ML-r²SCAN+rVV10 predicts that amorphous 57TiO₂·35HfO₂·8WO₃ (remark: a learned potential made the glass) has a ΔE_form of -3.3 eV atom⁻¹.

ML-r²SCAN predicts that orthorhombic ScMg₂Ag (Cmcm) has a plasma frequency ωp of 3.9 eV.

ML-r²SCAN predicts that tetragonal Co₂Cu₃Ni₅Pd₂ (P4mm) has a formation enthalpy of 0.0 eV atom⁻¹.

ML-r²SCAN+rVV10 predicts that cubic CoGa₇Sb₈ (F4̄3m) has a plasma frequency ωp of 1.8 eV.